Calculated results with some random noise added

Crystal & Space group & Case & Functional & Remark & Result \\
\hline
4H-SiC & - & first-neighbour pair formed by an extra C atom between lattice sites and As at a site normally held by Si & approximate HSE06 & - & stabilization energy of the pair in As_Si(+1) + C_i(0) → As_Si–C_i(+1) -0.44 eV \\
crystalline InGaZnO4, with Ga and Zn ordered in rows & - & F interstitial beside a N_O substitution & approximate HSE06 & N_O–F_i can rearrange into a lower defect; F_i can rearrange into a lower defect & equilibrium binding energy at the conduction band's bottom -0.21 eV \\
monoclinic HfO2 & P21/c & single N atom replacing O as a nearest neighbour of Si on the Hf sublattice & approximate HSE06 & N_O–Si_Hf(+4) has rearranged away from the named sites & binding energy (positive if they attract) (N_O(+4) + Si_Hf(0) → N_O–Si_Hf(+4)) 2.28 eV \\
silicon & - & complex of the In_Si substitutional defect and substitutional Se on the Si site at nearest-neighbour separation & approximate HSE06 & - & binding energy with pair and constituents neutral 2.22 eV \\
hexagonal GaN & - & substitutional Al on the Ga site and a single F interstitial side by side & approximate HSE06 & Al_Ga–F_i can rearrange into a lower defect; F_i can rearrange into a lower defect & binding energy (positive if they attract) (Al_Ga(0) + F_i(-1) → Al_Ga–F_i(-1)) 0.34 eV \\
wurtzite AlN & P63mc & nearest-neighbour configuration of the O_N substitutional defect and O substituting for N & approximate HSE06 & - & energy released by the reaction O_N(-1) + O_N(-1) → O_N–O_N(-2) 0.87 eV \\
bixbyite Y2O3 & - & Hf substituting for Y and Hf on the Y sublattice side by side & approximate HSE06 & - & binding energy (attraction positive) for Hf_Y(-1) + Hf_Y(0) → Hf_Y–Hf_Y(-1) 0.53 eV \\
cubic Sc2O3 & Ia-3 & Mg on Sc's site next to Zr on Sc's site & approximate HSE06 & - & binding energy (positive if they attract) (Mg_Sc(-1) + Zr_Sc(-1) → Mg_Sc–Zr_Sc(-2)) -0.06 eV \\
β-Ga2O3 & - & nearest-neighbor pair of an oxygen vacancy and a vacancy on the oxygen site & approximate HSE06 & - & stabilization energy of the pair in v_O(0) + v_O(0) → v_O–v_O(0) 0.17 eV \\